Estimates, from a fitted model

# ML-estimated formation enthalpy [eV atom⁻¹]; ML-estimated total thermal conductivity [W/(m K)]
BaCd3 -0.29, 16.5
Ag2FeGeS4 -0.42, 0.78
Hf5Sb3 -0.68, 4.14
MgSi4 -0.01, 6.8
AlLa3H12 -0.50, 3.12
LiF2 -2.0, 3.31
Zr4Fe2O -1.0, 3.39
Li16.32Sr0.1Si4 -0.24, 1.82
TlZr2 -0.29, 13.0
V2SO4 -2.1, 2.96
NbScO3 -3.3, 6.2
HoSeCl -2.3, 2.74
Al0.9Zn0.1 -0.05, 103
Ru2In2O7 -1.5, 5.6
RhV8 -0.18, 21.7
RbSbO3 -1.8, 3.89